Crystal, Theory, Unrelaxed work of separation [J/m²]
monolayer WSi₂N₄ in contact with TiN(110), ML-r²SCAN+rVV10, 0.68
monolayer arsenene in contact with Ga(010), ML-r²SCAN+rVV10, 0.92
monolayer GaTe in contact with ZrSiTe, ML-r²SCAN+rVV10, 0.24
monolayer antimonene in contact with Ag(110), ML-r²SCAN+rVV10, 0.91
monolayer GaS on Zn(10-10), ML-r²SCAN+rVV10, 0.31
monolayer BiOI in contact with CoSi₂(111), ML-r²SCAN+rVV10, 0.28
monolayer antimonene on Mo(110), ML-r²SCAN+rVV10, 1.81
monolayer SnO in contact with Y(0001), ML-r²SCAN+rVV10, 1.35
monolayer α-In2Se3 (octahedral In down) on AuAl2(111), ML-r²SCAN+rVV10, 1.39
monolayer arsenene in contact with Hf(0001), ML-r²SCAN+rVV10, 3.54
monolayer MoSSe (S side down) on NiTe2, ML-r²SCAN+rVV10, 0.30
monolayer SnO on TiS2, ML-r²SCAN+rVV10, 0.25
monolayer MoS₂ in contact with HfSiS, ML-r²SCAN+rVV10, 0.30
monolayer HfS2 on NiTe2, ML-r²SCAN+rVV10, 0.28
monolayer α-In₂Se₃ (tetrahedral In down) in contact with NbN(100), ML-r²SCAN+rVV10, 1.47
monolayer PdS₂ in contact with Co(0001), ML-r²SCAN+rVV10, 2.22
monolayer PbI₂ in contact with Sb(0001), ML-r²SCAN+rVV10, 0.19
monolayer WSe₂ in contact with CoSi₂(111), ML-r²SCAN+rVV10, 0.38
monolayer SnO in contact with CoSi₂(110), ML-r²SCAN+rVV10, 1.43
monolayer InSe in contact with Rh(100), ML-r²SCAN+rVV10, 1.89
monolayer PdS2 on Cu(111), ML-r²SCAN+rVV10, 1.29
monolayer SnSe in contact with Au(100), ML-r²SCAN+rVV10, 1.02
monolayer GaTe in contact with As(011̄2), ML-r²SCAN+rVV10, 0.28
monolayer HfSe₂ in contact with HfSiS, ML-r²SCAN+rVV10, 0.27